CuSiH₃Cl (I2₁3) by ML-r2SCAN+rVV10 -> dE_g/dP -91 meV/GPa
Sr2CuHgO4 (P4/mmm) by ML-DFT-r2SCAN -> dE_g/dP -1 meV/GPa